Machine-learning estimates, not calculations

formula & method & remark & W$_{sep}$ [J/m^2] \\
\hline
rhombohedral Ti$_2$O$_3$(01$\bar{1}$2) on top of face-centered cubic Au(100) & ML-estimated r2SCAN+rVV10 & - & 1.73 \\
Y(0001) coating on NiSi$_2$(110) & ML-estimated r2SCAN+rVV10 & this method has passed no lab check, and failed one on pairs that react & 3.23 \\
hexagonal Mg(10$\bar{1}$0) on top of cubic CoAl(111) & ML-estimated r2SCAN+rVV10 & - & 2.91 \\
P6322 Ni3N(10-11) on P63/mmc Ru(0001) & ML-estimated r2SCAN+rVV10 & - & 4.31 \\
NaCl-type NdTe(100) on top of CaF2-type NiSi$_2$(111) & ML-estimated r2SCAN+rVV10 & - & 1.56 \\
monoclinic Cu$_2$SnS$_3$(010) on top of orthorhombic Au$_2$O$_3$(110) & ML-estimated r2SCAN+rVV10 & - & 2.13 \\
Zr(0001) on Ta-ended Ta2B(001) (CuAl2 structure) & ML-estimated r2SCAN+rVV10 & this method has passed no lab check, and failed one on pairs that react & 4.02 \\
orthorhombic Ag$_2$GeS$_3$(100) on top of half-Heusler HoNiSb(110) & ML-estimated r2SCAN+rVV10 & - & 1.37 \\